Approximate values from a learned model for real and hypothetical materials.

Crystal; Space group; System; Theory; E_surf [J/m²]
Lu8O11; P1; (010) surface; ML-DFT-r2SCAN; 1.3